These calculated values have been blurred a little, so none is exact

approximate HSE06 gives a Ge_Si substitution paired with O at a C site in 4H-SiC a binding energy (positive if they attract) (between neutral defects) of 0.51 eV.

approximate HSE06 predicts that C on O's site next to a vacancy of O in polar orthorhombic HfO2 has a binding energy (attraction positive) for C_O(+1) + v_O(+2) → C_O–v_O(+3) of 0.71 eV.

approximate HSE06 gives In on Ga's site next to Ti on Ga's site in β-Ga2O3 a binding energy (positive if they attract) (In_Ga(0) + Ti_Ga(0) → In_Ga–Ti_Ga(0)) of 0.06 eV.

approximate HSE06 predicts that H at an interstitial site adjacent to the Zn-on-Al substitution in wurtzite AlN has an energy lowering upon pairing, Zn_Al(-1) + H_i(+1) → Zn_Al–H_i(0) of 1.11 eV.

approximate HSE06 gives a complex of In on the Ge site and N replacing a Ge atom in diamond-cubic Ge in Fd-3m a binding energy of the 0 complex of 1.15 eV.

approximate HSE06 gives the F_O-N_O complex in monoclinic ZrO2 a binding energy (Fermi level at the conduction band's bottom) of 0.23 eV.

approximate HSE06 gives tungsten replacing an indium atom paired with a zinc atom occupying a gallium site in crystalline InGaZnO4, with Ga and Zn ordered in rows a binding energy (positive if they attract) (between neutral defects) of 2.81 eV.

approximate HSE06 gives interstitial H beside a Na atom occupying a Zn site in wurtzite ZnO (remark: a level of Na_Zn may be missing) a binding energy at E_F = the valence band's top of 0.9 eV.

approximate HSE06 predicts that the Ga_Al-Ge_Al complex in α-Al2O3 in R-3c has a charge-neutral pair binding energy of -0.25 eV.

approximate HSE06 gives the C_N-S_N complex in wurtzite GaN in P63mc a stabilization energy of the pair in C_N(-1) + S_N(+1) → C_N–S_N(0) of 0.45 eV.

approximate HSE06 gives a single C atom replacing Si with the V_Ge defect as its nearest neighbour in zinc-blende SiGe (an ordered alloy) (remark: C_Si–v_Ge(0) can rearrange into a lower defect; C_Si(0) can rearrange into a lower defect; v_Ge(0) can rearrange into a lower defect) a neutral binding energy of 0.38 eV.

approximate HSE06 gives a complex of O substituting for F and Y substituting for Ca in fluorite CaF2 (remark: the host may rearrange around O_F–Y_Ca(-2); the host may rearrange around Y_Ca(-1)) a binding energy when E_F lies at the conduction band's bottom of 0.08 eV.

approximate HSE06 gives a nearest-neighbor pair of an Al_Si substitution and substitutional Al on the Si sublattice in hafnon, HfSiO4 a binding energy for E_F pinned at mid-gap of -0.24 eV.

approximate HSE06 gives Ti at a site normally held by Hf and a single Ga atom replacing Hf side by side in HfZrO4 in Pc (an ordered alloy) a binding energy (attraction positive) for Ga_Hf(-1) + Ti_Hf(-1) → Ga_Hf–Ti_Hf(-2) of -0.06 eV.

approximate HSE06 predicts that a nearest-neighbor pair of a N atom occupying an O site and Al at an In site in bixbyite In2O3 (remark: the host may rearrange around Al_In–N_O(+5); Al_In–N_O(+5) may not be converged) has a complex binding energy for total charge +5 of 0.72 eV.

approximate HSE06 predicts that the nearest-neighbour configuration of a vacancy on the As sublattice and the H_i defect in cubic BAs (remark: v_As–H_i can rearrange into a lower defect; v_As(+1) can rearrange into a lower defect) has a binding energy (positive if they attract) (Fermi level at the valence band's top) of 2.46 eV.

approximate HSE06 gives the nearest-neighbour configuration of N at an interstitial site and the Ge-on-Si substitution in silicon a binding energy of the neutral pair of 0.5 eV.

approximate HSE06 gives a V_O vacancy next to a H_i interstitial in alpha-quartz SiO2 a binding energy (positive if they attract) (v_O(0) + H_i(+1) → v_O–H_i(+1)) of 0.99 eV.

approximate HSE06 predicts that the Be_Ga-Si_In complex in In0.5Ga0.5As, with In and Ga in alternate (001) planes (the real alloy is mostly random) has a binding energy of the pair in charge state 0 of -0.03 eV.